Estimates, from a fitted model

# ML-estimated atomic volume Ω [Å³ per atom]; ML-estimated total thermal conductivity [W/(m K)]; ML-estimated Debye temperature [K]
ReH10C4Se2IN2 is 13.42 1.87 197
Sr<sub>6</sub>V<sub>6</sub>S<sub>17</sub> is 20.4 0.70 288
Fd-3m Ti3Ga2PbN is 15.53 2.22 337
CoBP2H0.6Na0.4PbO9 is 11.33 1.87 440
AlP<sub>2</sub>C<sub>6</sub>Cl<sub>5</sub>O<sub>6</sub> is 20.1 2.57 209
Ba2Mg7F18 is 12.48 3.08 449
K3RhC6O6 is 16.79 2.22 268
Ag<sub>2</sub>SnCl<sub>4</sub> is 24.9 0.260 130
FeSe<sub>3</sub>N<sub>2</sub>Cl<sub>4</sub> is 25.3 1.49 160
AgH<sub>3</sub>I<sub>4</sub>N<sub>2</sub>O (P2<sub>1</sub>/c, #14) is 22.6 0.72 120
Bi<sub>4</sub>Sn<sub>7</sub>Se<sub>13</sub> is 27.8 0.65 178
FeCo<sub>3</sub>Ag<sub>2</sub>F<sub>13</sub> is 13.01 1.74 306
Gd<sub>6</sub>NiI<sub>10</sub> is 36.5 0.67 138
CsSNO is 23.6 0.88 151
Er<sub>4</sub>MnGa<sub>12</sub> is 18.22 18.1 307
Zr<sub>6</sub>PdSn<sub>2</sub> is 21.8 10.4 294
AgC<sub>6</sub>Cl<sub>6</sub> (Pa-3, #205) is 19.21 1.26 178
La5H6BrNO4F is 14.92 2.02 302
CeCd<sub>2</sub>Rh<sub>2</sub> is 20.2 26.4 199
GdBeAsSe<sub>5</sub> is 23.8 1.04 216
Ba3ZnPtO6 is 15.50 1.26 324
BaCa<sub>2</sub>Si<sub>4</sub>P<sub>2</sub>O<sub>14</sub> is 13.12 1.97 501
La<sub>3</sub>Cl<sub>29</sub>Sb<sub>4</sub>B<sub>10</sub> (P4/nmm, #129) is 26.3 0.96 176
Nb<sub>4</sub>Te<sub>12</sub>Nd is 27.6 1.68 197
BaTlI<sub>3</sub> is 42.7 0.322 106
CeSeSO<sub>7</sub> is 14.57 1.74 298
RbAl<sub>2</sub>Cd<sub>4</sub>AsP<sub>4</sub> is 23.4 1.53 268
SnI<sub>6</sub>H<sub>14</sub>O<sub>2</sub>F<sub>4</sub> is 17.88 0.83 142
Na<sub>6</sub>PbO<sub>4.95</sub>Se<sub>0.05</sub> is 13.77 2.59 382
ZrSbMg is 22.5 14.3 302
BaY<sub>2</sub>MnO<sub>5</sub> (Pnma, #62) is 14.31 2.06 398
LaSeBr is 29.6 1.01 205